Estimates for ideal, clean interfaces

surrogate r²SCAN+rVV10 run on P6/mmm YB2(11-20) on Fm-3m RbCl(110) (remark: this method failed a lab check: work of separation) finished: ideal work of separation = 0.5 J/m²
surrogate r²SCAN+rVV10 run on cubic Li2Se (111) on rhombohedral InSe (0001) finished: ideal work of separation = 0.3 J/m²